Properties predicted by machine learning for materials that may not exist.

ML-r2SCAN run on Cs2NaAg3F12 (cesium sodium silver fluoride) in #148 finished: elastic shear modulus = 9 GPa
ML-r2SCAN run on La4Pt3IrCdBi in Pm finished: elastic shear modulus = 27 GPa
ML-r2SCAN run on Sc2CdHfAs4 in I4/mmm finished: elastic shear modulus = 52 GPa
ML-r2SCAN+rVV10 run on Ti3CdB4 (titanium cadmium boride) in #187 finished: elastic shear modulus = 130 GPa
ML-r2SCAN run on RuB3S6 in #14 finished: elastic shear modulus = 32 GPa
ML-r2SCAN+rVV10 run on SmTeH3PtO6 in P21/m finished: elastic shear modulus = 30 GPa
ML-r2SCAN run on CdZn2C3N6 in #22 finished: elastic shear modulus = 21 GPa
ML-r2SCAN run on Bi2BV3O12 in P-1 finished: elastic shear modulus = 39 GPa
ML-r2SCAN+U run on BaMgSrF6 (barium magnesium strontium fluoride) in #15 finished: elastic shear modulus = 20 GPa
ML-r2SCAN+rVV10 run on Ca4Zn2SnBiAu2 in P-3m1 finished: elastic shear modulus = 28 GPa
ML-r2SCAN run on Ti7O8N3 in #12 finished: elastic shear modulus = 96 GPa
ML-r2SCAN+rVV10 run on ordered SnSe0.2S0.8 in #182 finished: elastic shear modulus = 20 GPa
ML-r2SCAN run on K8S (potassium sulfide) in #139 finished: elastic shear modulus = 3.6 GPa
ML-r2SCAN+rVV10 run on ClOF8As in #33 finished: elastic shear modulus = 6 GPa
ML-r2SCAN+U run on ZnSiO3 in #4 finished: elastic shear modulus = 35 GPa
ML-r2SCAN run on FrSbF6 in #148 finished: elastic shear modulus = 7 GPa